Within ML-r2SCAN with HSE06 band edges, a Nb interstitial in CsNb₃O₈ [Cmcm, No. 63] (at the allowed chemical potentials that minimize its formation energy) (remark: further charges may be stable) is found to have a midgap formation energy of -2.48 eV. The (100) surface of Y₃Cu₄Sn₄ [Immm, No. 71] was studied in ML-r²SCAN, where its electron work function equals 4.12 eV.